Approximate values from a learned model for materials that may not exist.

ML-r²SCAN run on Sr2Rh2(B2O5)(BO3)2 (P-1), (01-1) surface, from the bulk band edges finished: VBM depth below vacuum = 5.04 eV
ML-r2SCAN0 run on monoclinic ScLiFr₂F₆ (No. 15) finished: high-frequency dielectric constant ε_∞ = 2.22
ML-r²SCAN run on orthorhombic Cu₂Nd₂O₅ (No. 55), (021) face, from the bulk band edges (remark: 4f levels left out) finished: VBM depth below vacuum = 4.83 eV
ML-r²SCAN run on hexagonal Ru₁₉Tb₅As₁₂ (No. 189), neutral missing Ru atom, in the ruthenium-rich limit finished: energy of formation = 0.00 eV
ML-r2SCAN with HSE06's shift run on amorphous silicon aluminum oxynitride (Al/(Si+Al) = 0.43, N/(N+O) = 0.29) (remark: a learned potential made the glass; this method failed a lab check) finished: predicted Tauc gap = 5.50 eV
ML-r²SCAN run on Mg impurity in Ag at T = 800 K finished: grain-boundary segregation free energy ΔG_seg = -0.13 eV
ML-HSE06+D3 run on AgIn2SbSe2 (I-4m2) finished: E_form = -0.35 eV atom⁻¹
ML-r2SCAN+U run on Co3CdSe4 (P-43m) (remark: without LO-TO splitting) finished: maximum zone-center phonon frequency (no LO-TO splitting) = 234 cm⁻¹
ML-r²SCAN run on ErAgSi (P-62m) (remark: without LO-TO splitting) finished: maximum zone-center phonon frequency (no LO-TO splitting) = 300 cm⁻¹
ML-r2SCAN with hybrid band edges run on Si channel with an a-AlLuO₃ dielectric (remark: a learned potential made the glass; this method failed a lab check) finished: conduction band discontinuity (AlLuO₃ minus Si) = 1.73 eV
ML-r²SCAN run on hexagonal In₅RhLa₃ (No. 189) finished: E_form = -0.73 eV atom⁻¹
ML-r²SCAN run on ZnTi deposited on a-ZrO₂ (remark: a learned potential made the glass; this method failed a lab check) finished: metal gate effective work function = 3.83 eV
ML-r²SCAN run on rhombohedral NbTiInBaO₆ (No. 160), temp. 300 K finished: isotopically pure κ_ph = 2.28 W/(m K)
ML-r²SCAN run on CaIrAl4 (Pmma) finished: E_form = -0.63 eV atom⁻¹
ML-r²SCAN run on orthorhombic Ta₂N (tantalum heminitride) (No. 58), (110) face finished: energy of hydrogen adsorption with the regularized-restored SCAN (r²SCAN) functional = -1.17 eV
ML-r2SCAN+rVV10 run on monoclinic FeNbMnTiSe₂ (No. 12) finished: G-modulus = 44.2 GPa
ML-r²SCAN run on Te8Pt9S4 (P-62m) finished: bulk modulus B = 65 GPa
ML-r²SCAN run on amorphous silicon yttrium aluminum oxynitride (Y/(Si+Y+Al) = 0.44, Al/(Si+Y+Al) = 0.08, N/(N+O) = 0.23) (remark: a learned potential made the glass) finished: E_form = -2.87 eV atom⁻¹
ML-r2SCAN+rVV10 run on tetragonal CuBSe₂(110)/NaTl-type LiGa(111) junction (remark: this method failed a lab check) finished: work of separation per unit area = 0.71 J m-2
ML-r2SCAN+rVV10 run on monoclinic FeSbS₃ (No. 12) finished: G-modulus = 14.0 GPa
ML-r2SCAN+rVV10 run on amorphous In₀.₃₅Zn₀.₃Te₀.₂Zr₀.₁₅O₁.₅₃ (remark: a learned potential made the glass) finished: modulus of elasticity in tension = 88 GPa
ML-r2SCAN+rVV10 run on P63/mmc Ti2AlN(0001) on P6/mmm TaB2(10-11) (remark: this method failed a lab check) finished: work of separation per unit area = 4.90 J m-2
ML-r2SCAN+rVV10 run on As (R-3m), dilute Si solute finished: solution enthalpy referenced to the pure solute element = 0.36 eV
ML-r2SCAN with HSE06's shift run on amorphous Al₀.₄₃Ga₀.₃₆Ge₀.₂₁O₁.₆ (remark: a learned potential made the glass; this method failed a lab check) finished: predicted Tauc gap = 4.11 eV